These notes report only estimates from a machine-learned model of what the named methods would give, not calculations or measurements. Some random noise has been added.

For the relaxed work of separation (impurity left on the energetically preferred surface) for RuAl (110) on YB2 (10-11) (aluminium diboride type) with S impurities at 1.3e15 cm⁻² trapped beneath the film (remark: this method has passed no lab check, and failed one on pairs that react), the estimated r2SCAN+rVV10 value is about 2.0 J/m^2.
Next is the vacancy–yttrium complex (V_Sn–Y_Sn) in α-stannous oxide (P4/nmm), where estimated HSE puts the pair binding energy for neutral defects (energy cost of separating the pair) at 0.8 eV.
This section concerns the copper-chlorine pair (Cu_Si–Cl_i) in elemental silicon, whose E_bind for neutral pair from neutral constituents (energy released on pairing) in estimated HSE is 1.7 eV.
The entry for a complex of a substitutional vanadium dopant and interstitial boron in Si records the estimated HSE binding energy of the complex (neutral defects, energy released on pairing) as 2.4 eV.
With estimated HSE, the binding energy for neutral pair from neutral constituents (isolated defects minus complex) for the Co_i-P_Zn associate in wurtzite zinc monoxide is about 1.8 eV.
The table lists the estimated r²SCAN segregation energy (best interface site versus semiconductor bulk, negative values favour pile-up) for an interstitial Na atom at the boundary between Ge (110) and a film of TiNi2Ga (remark: an idealized interface) as about -0.9 eV.
Evaluating the relaxed film-substrate work of separation for Bi (0001) in contact with ZnO (10-10) (wurtzite type) across an interface containing an amount of Ti equivalent to 1.14 ML (remark: not checked against measurements) with estimated r²SCAN gives 1.36 J/m^2.
If you need the sequential binding energy (energy with which the preformed neutral cluster holds one further neutral interstitial) for a single Na interstitial held at the vacancy-dopant cluster B2V in germanium (Ge), estimated HSE gives about 3.0 eV.
The entry for substitutional Na adjacent to substitutional Ni in diamond cubic silicon (Fd-3m) records the estimated HSE binding energy (neutral pair from neutral constituents, positive if bound) as 1.4 eV.
For a single Sn atom replacing Si at the In/Si (110) interface (remark: an idealized interface), the interface segregation energy (referenced to the dopant inside the semiconductor, negative if the best interface site attracts it) at the estimated r²SCAN level of theory is about -0.72 eV.
